cubic Ru2SnHf (Fm-3m)    ML-estimated Debye temperature    336 K